Surrogate-model predictions

Crystal & Method & Remark & Result \\
\hline
monoclinic tungsten trioxide-structured WO$_3$($\bar{1}$01) covered by Co(0001) & surrogate r2SCAN+rVV10 & this method failed a lab check: a work of adhesion's change between two substrates & work of interfacial separation per unit area 1.04 J/m^2 \\
cubic Al(110) on a tetragonal LaCuOSe(101) substrate & surrogate r2SCAN+rVV10 & this method failed a lab check: work of separation & interface separation energy 1.3 J/m^2 \\
orthorhombic PtGe(011) on a cubic Pt(100) substrate & surrogate r2SCAN+rVV10 & - & interface separation energy 3.47 J/m^2 \\
cubic Ir$_3$Ge$_7$(100) on a monoclinic CuAl(001) substrate & surrogate r2SCAN+rVV10 & - & interface separation energy 2.75 J/m^2 \\